Learned estimates of DFT results for materials that may not exist:

We ran ML-r²SCAN+rVV10 on In(101) on Ca-ended CaSnO3(010) (orthorhombic perovskite structure) (remark: this method failed a lab check) and found that its contact angle is 63 degrees.